{"formula": "CoZn2RuZr", "sg": "No. 119", "xc": "ML-r²SCAN", "stiffness coefficient c66 [GPa]": 77}
{"formula": "AgSc2La2Te2Se", "sg": "No. 123", "xc": "ML-r²SCAN+rVV10", "stiffness coefficient c66 [GPa]": 46}